## InP0.625Sb0.375/In0.5Al0.3125Ga0.1875P on GaAs(001)
ML-HSE06+SOC results
remark: this method failed a lab check
ΔE_c (In0.5Al0.3125Ga0.1875P relative to InP0.625Sb0.375): 0.52 eV